# Predictions of a model fitted to DFT for possibly hypothetical materials

Formula, Functional, Remark, Conduction band discontinuity ΔEc (positive if higher in the second layer) [eV]
BaSn₀.₅Ti₀.₅O₃/LaScO₃ interface (substrate: SrTiO₃(001)), an ML model of a dielectric-dependent hybrid with spin–orbit coupling, this method failed a lab check, 1.50
InGaAs (In fraction 0.5)/In₀.₃₁₂₅Al₀.₅₆₂₅Ga₀.₁₂₅Sb interface (substrate: InAs(001)), ML-HSE06 with spin–orbit coupling, this method failed a lab check, 1.24